In place of calculations or measurements, all entries below give a machine-learned model's estimate of what the named method would yield. Some random noise has been added.

In the case of the vacancy-dopant cluster Sn4V in Si after capturing B at an interstitial site, the attachment energy (one extra neutral interstitial joining a neutral cluster, positive if bound) from ML-HSE06 is 4.7 eV.
The ML-r2SCAN result for the best-site segregation energy of H at an interstitial site at the plane of contact between ErBi (relaxed from COD 1539423) and Si(110) (remark: an idealized interface) is -1.7 eV.
If ML-r2SCAN is used for the interface between Co(0001) and rutile-type TiO2(101) containing Mn at a dose of 1.1e15 cm^-2 (remark: not checked against measurements), the resulting relaxed adhesion energy (work per area to split the interface, minimized over which surface keeps the impurity) is about 2.0 J/m2.
Q: What is the ML-r2SCAN+rVV10 relaxed interfacial work of separation for Cr(110) deposited over an amount of Zr equivalent to 0.21 ML on Y2SiO5(001) (X2 oxyorthosilicate structure) (remark: this method failed a lab check: a work of adhesion's change between two substrates)? A: 2.1 J/m².
